These calculated values have been blurred a little, so none is exact

Hf0.5Zr0.5O2 in hafnia's polar orthorhombic form, with Hf and Zr in alternate (001) planes, C at an O site next to C in place of one O atom
functional: approximate HSE06
remark: the host may rearrange around C_O–C_O(+8); C_O–C_O(+8) may not be converged; the host may rearrange around C_O–C_O(+6); C_O–C_O(+6) may not be converged; a level of C_O–C_O may be missing
+8/+6 ionization level above the VBM: 1.33 eV

HfSiO4 (space group I41/amd), nearest-neighbour configuration of La substituting for Hf and Y at a site normally held by Hf
functional: approximate HSE06
remark: a lower state of La_Hf–Y_Hf(+1) may be missing
binding energy (positive if they attract) (La_Hf(+1) + Y_Hf(0) → La_Hf–Y_Hf(+1)): -0.12 eV

quartz (SiO2) (space group P3221), F in place of one O atom paired with Ge in place of one Si atom
functional: approximate HSE06
energy released by the reaction F_O(+1) + Ge_Si(0) → F_O–Ge_Si(+1): 0.24 eV

wurtzite AlN, one C atom in place of a host N atom as a nearest neighbour of a single Y atom replacing Al
functional: approximate HSE06
binding energy in the neutral charge state: 0.55 eV

α-Al2O3, interstitial H next to interstitial H
functional: approximate HSE06
remark: a lower state of H_i–H_i(+3) may be missing
+3/+2 level, VBM-referenced: 0.44 eV

monoclinic HfO2, La_Hf-F_i complex
functional: approximate HSE06
remark: the host may rearrange around La_Hf–F_i(0); the host may rearrange around F_i(0); F_i can rearrange into a lower defect
pair binding energy (La_Hf(0) + F_i(0) → La_Hf–F_i(0)): 2.83 eV

4H-SiC, B_C-F_C pair
functional: approximate HSE06
pair binding energy (B_C(-1) + F_C(+1) → B_C–F_C(0)): 1.1 eV

bixbyite In2O3, In vacancy next to a missing O atom
functional: approximate HSE06
pair binding energy at total charge -1: 3.32 eV

cubic BN, C atom occupying a B site next to O on the N site
functional: approximate HSE06
charge-neutral pair binding energy: 3.51 eV

β-Si3N4, Ge_Si-Si_N complex
functional: approximate HSE06
remark: Ge_Si–Si_N(+1) can rearrange into a lower defect; the host may rearrange around Ge_Si–Si_N(+1); Ge_Si–Si_N can rearrange into a lower defect
pair binding energy at total charge +1: 0.76 eV

silicon, Pt in place of one Si atom paired with Sn in place of one Si atom
functional: approximate HSE06
binding energy (positive if they attract) (Fermi level at the valence band's top): -0.03 eV

bulk 2H-WS2, complex of chlorine on the sulfur site and chlorine on the sulfur site
functional: approximate HSE06
binding energy (attraction positive) for Cl_S(0) + Cl_S(0) + e⁻ → Cl_S–Cl_S(-1): 0.17 eV

ZrO2, F_i with charge -1, monoclinic
functional: approximate r2SCAN
remark: The lowest form's or the saddle's largest moves, in the smaller cell and then in HSE06, add up to over 0.8 Å, so HSE06's value is less sure
diffusion barrier (within the (1 0 0) plane): 1.23 eV

rhombohedral LaAlO3, nitrogen at an oxygen site paired with a V_La vacancy
functional: approximate HSE06
energy gain upon N_O(+3) + v_La(0) → N_O–v_La(+3): 4.2 eV

rutile SnO2 (space group P42/mnm), nearest-neighbour pair of substitutional Nb on the Sn site and the In-on-Sn substitution
functional: approximate HSE06
binding energy associated with In_Sn(-1) + Nb_Sn(+1) → In_Sn–Nb_Sn(0): 0.94 eV

hexagonal GaN, Ge occupying one Ga site next to H at an interstitial site
functional: approximate HSE06
+2/0 level, VBM-referenced: 2.12 eV